Surrogate-model predictions

* HfO2 (Pca21), Ba on Hf's site next to interstitial Mn: estimated HSE (remark: shallow levels aren't counted) transition level above valence band (-4/-5) 5.95 eV
* m-zirconia, As at the O position complexed with interstitial Li: ML-estimated HSE (remark: shallow levels aren't counted) transition level above valence band (+8/+6) 0.75 eV
* wurtzite gallium nitride (P6₃mc, hexagonal), La at the Ga position complexed with the Ga vacancy: ML-HSE (remark: shallow levels aren't counted) transition level above valence band (-2/-3) 2.31 eV
* 4H-silicon carbide, C vacancy complexed with a Si self-interstitial: surrogate HSE (remark: shallow levels aren't counted) transition level above valence band (+1/0) 1.75 eV